Predictions of a model fitted to DFT (not calculations).

According to ML-r2SCAN, the Al host with Se solute at T = 650 K has a Gibbs free energy of grain boundary segregation of -0.89 eV.